Estimates, from a fitted model

Columns: ML-estimated mean atomic volume [Å³ per atom]; ML-estimated formation enthalpy [eV per atom]
ThSeSO7 14.3 -2.2
UNi 17.6 -0.20
CrNa2UCl2O12 14.9 -1.4
K4U2Zn2As2Se15 29 -0.9
Li2UF6 11.8 -3.7
NpIn4Au3 22 -0.37
ThGa4Os 18.4 -0.49
Ba6ThMg3Ge6O23 16.1 -2.8
Cu2N3U 12.4 -0.59
ThH18Cr2O17 9.8 -1.3
Rb6U7Cr4.7Fe0.3O39 17.3 -2.7
Th4ZnI2H6N2 17.6 -1.2
Rb4Th2P5S17 27 -1.1
ThTl2O5 14.4 -2.0
Ca7Ho4Ac 39 -0.05
NpRbSc5O11F 12.9 -3.6
Li2PuBr5 27 -1.9
UPt2Ga2 18.2 -0.80
PuTePdO7 12.8 -1.7
Ba2UPt3S6 23 -1.4
ZrPa3H8SeCl6 17.9 -1.3
P21/c UH4I2O4 17.5 -1.6